Values estimated by a neural network for known or invented materials (not simulated directly).

V5Si3 on InGaAs2 (110) was studied in ML-r2SCAN with HSE06 band edges (remark: this method failed a lab check), where its Schottky barrier height for holes equals 0.64 eV.
AuSc4La2As3 (P-4m2, #115) was studied in ML-DFT-r2SCAN, where its R(633 nm) equals 38.8 %.
SeC (Fm-3m, #225) was studied in ML-DFT-r2SCAN, where its net magnetization equals 0.000 μB per atom.
Within ML-DFT-r2SCAN, Bi2InHf2CaP2 (Pm, #6) is found to have a bulk modulus B of 60 GPa.
SSnTe (Pca21) was studied in ML-DFT-r2SCAN, where its estimated smallest direct gap equals 0.84 eV.
Within ML-r2SCAN+U shifted to the HSE06 gap, TcAuF6 (C2/c) is found to have an estimated onset–gap separation (E_onset − E_gap) of 0.060 eV.
ZnGeSe3 (I-42d, #122) was studied in ML-r2SCAN+rVV10 shifted to the HSE06 gap, where its absorption coefficient at 589 nm from direct transitions equals 0.7 per μm.
Within ML-r2SCAN+rVV10 with HSE06 band edges, a film of hcp Os (10-11) on rock-salt TbN (100) (remark: this method failed a lab check; 4f levels left out) is found to have a Schottky barrier height for holes of 0.83 eV.
Within ML-r2SCAN+rVV10, F-43m BAs(110) on I41/amd TaAlO4(100) is found to have a shortest nearest-neighbour distance across the interface of 1.45 Å.
Ca3O6S (Cmc2_1, #36) was studied in ML-r2SCAN shifted to the HSE06 gap, where its absorption coefficient at 589 nm from direct transitions equals 0.0 per μm.
Tb5Bi4Te (I4/m) was studied in ML-r2SCAN+rVV10, where its universal anisotropy factor AU equals 1.31.
Within ML-DFT-r2SCAN, TiAu2Mg5 (Pbam, #55) is found to have a lowest-energy plasmon of 11.4 eV.
In2P2Se15S3 (P1, #1) was studied in ML-r2SCAN+rVV10 and r2SCAN, where its energy-harvesting figure of merit FOM_max equals 0.30 GPa.
ScInF6 (P6_3, #173) was studied in ML-DFT-r2SCAN, where its me* along c equals 0.72 m₀.
the cubic KCl (110)/cubic ZnS (110) heterojunction was studied in ML-r2SCAN+rVV10 with HSE06 band edges, where its conduction band discontinuity ΔEc (positive if higher in KCl) equals 0.98 eV.
Zr3Bi4O12 (P-1, #2) was studied in ML-r2SCAN shifted to the HSE06 gap, where its ideal PCE at 0.5 μm absorber thickness (direct transitions only) equals 0.1 %.